A fitted model's guesses for known or invented materials (not calculations).

We ran ML-r2SCAN with HSE06 band edges on YGe on InAlP2(110) (remark: this method failed a lab check) and found that its n-type Schottky barrier is 0.91 eV.

We ran ML-r2SCAN with HSE06 band edges on a ScPd2Ga/GaN(000-1) Schottky contact (remark: this method failed a lab check) and found that its n-type Schottky barrier is 0.55 eV.

We ran ML-r2SCAN with HSE06 band edges on a PdSn4/AlN(10-10) Schottky contact (remark: this method failed a lab check) and found that its n-type Schottky barrier is 2.64 eV.

We ran ML-r2SCAN with HSE06 band edges on a Rh2Si/ZnO(10-10) Schottky contact (remark: this method failed a lab check) and found that its n-type Schottky barrier is -0.06 eV.

When a Eu/N-terminated diamond(001) Schottky contact is calculated with ML-r2SCAN with HSE06 band edges (remark: this method failed a lab check), the n-type Schottky barrier is 3.31 eV.

When a Fe3Pt/SiGe(001) Schottky contact is calculated with ML-r2SCAN with HSE06 band edges (remark: this method failed a lab check), the n-type Schottky barrier is 0.70 eV.

We ran ML-r2SCAN with HSE06 band edges on WB2 on Si(111) (remark: this method failed a lab check) and found that its n-type Schottky barrier is 0.59 eV.

When an YGe/CdZnTe2(001) Schottky contact is calculated with ML-r2SCAN with HSE06 band edges (remark: this method failed a lab check), the n-type Schottky barrier is 0.42 eV.

When a GdB6/CdZnTe2(001) Schottky contact is calculated with ML-r2SCAN with HSE06 band edges (remark: this method failed a lab check; 4f levels left out), the n-type Schottky barrier is 0.47 eV.

When HfN on β-Ga2O3(100) is calculated with ML-r2SCAN with HSE06 band edges (remark: this method failed a lab check), the n-type Schottky barrier is 0.02 eV.

When a Hf2Ga3/N-terminated diamond(111) Schottky contact is calculated with ML-r2SCAN with HSE06 band edges (remark: this method failed a lab check), the n-type Schottky barrier is 0.95 eV.

When a CuAl/BeTe(001) Schottky contact is calculated with ML-r2SCAN with HSE06 band edges (remark: this method failed a lab check), the n-type Schottky barrier is 1.61 eV.

When a Ni3Ge/InGaAs2(001) Schottky contact is calculated with ML-r2SCAN with HSE06 band edges (remark: this method failed a lab check), the n-type Schottky barrier is 0.02 eV.

We ran ML-r2SCAN with HSE06 band edges on a Ta2AlC/GaP(001) Schottky contact (remark: this method failed a lab check) and found that its n-type Schottky barrier is 0.92 eV.

We ran ML-r2SCAN with HSE06 band edges on a LaSe/AlN(0001) Schottky contact (remark: this method failed a lab check) and found that its n-type Schottky barrier is 0.78 eV.

We ran ML-r2SCAN with HSE06 band edges on NiGe on β-Ga2O3(001) (remark: this method failed a lab check) and found that its n-type Schottky barrier is 0.94 eV.

We ran ML-r2SCAN with HSE06 band edges on a Hf3Si2/ZnO(0001) Schottky contact (remark: this method failed a lab check) and found that its n-type Schottky barrier is -0.69 eV.

We ran ML-r2SCAN with HSE06 band edges on Zr5Ge3 on AlGaN2(0001) (remark: this method failed a lab check) and found that its n-type Schottky barrier is 0.90 eV.

When an AgZn/AlGaAs2(001) Schottky contact is calculated with ML-r2SCAN with HSE06 band edges (remark: this method failed a lab check), the n-type Schottky barrier is 1.11 eV.

When Au3Zn on Si(110) is calculated with ML-r2SCAN with HSE06 band edges (remark: this method failed a lab check), the n-type Schottky barrier is 0.74 eV.

When a ScAg/InAlAs2(110) Schottky contact is calculated with ML-r2SCAN with HSE06 band edges (remark: this method failed a lab check), the n-type Schottky barrier is 0.30 eV.

When a EuSi2/Si(111) Schottky contact is calculated with ML-r2SCAN with HSE06 band edges (remark: this method failed a lab check), the n-type Schottky barrier is 0.54 eV.

We ran ML-r2SCAN with HSE06 band edges on a ZrMo2/GaSb(110) Schottky contact (remark: this method failed a lab check) and found that its n-type Schottky barrier is 0.27 eV.

When a Ti2Pd3/AlGaN2(000-1) Schottky contact is calculated with ML-r2SCAN with HSE06 band edges (remark: this method failed a lab check), the n-type Schottky barrier is 1.73 eV.

When an YC2/O-terminated diamond(111) Schottky contact is calculated with ML-r2SCAN with HSE06 band edges (remark: this method failed a lab check), the n-type Schottky barrier is 3.88 eV.

When V5Si3 on 6H-SiC(0001) is calculated with ML-r2SCAN with HSE06 band edges (remark: this method failed a lab check), the n-type Schottky barrier is 1.00 eV.

We ran ML-r2SCAN with HSE06 band edges on a RuGa/H-terminated diamond(111) Schottky contact (remark: this method failed a lab check) and found that its n-type Schottky barrier is 4.80 eV.

We ran ML-r2SCAN with HSE06 band edges on a Pt3Te4/H-terminated diamond(001) Schottky contact (remark: this method failed a lab check) and found that its n-type Schottky barrier is 4.91 eV.

We ran ML-r2SCAN with HSE06 band edges on a ZrSi2/GaN(0001) Schottky contact (remark: this method failed a lab check) and found that its n-type Schottky barrier is 0.53 eV.

When a ScB2/GaN(000-1) Schottky contact is calculated with ML-r2SCAN with HSE06 band edges (remark: this method failed a lab check), the n-type Schottky barrier is -0.38 eV.

We ran ML-r2SCAN with HSE06 band edges on a ScCo/Si(001) Schottky contact (remark: this method failed a lab check) and found that its n-type Schottky barrier is 0.17 eV.

We ran ML-r2SCAN with HSE06 band edges on an YB2/CdTe(110) Schottky contact (remark: this method failed a lab check) and found that its n-type Schottky barrier is 0.11 eV.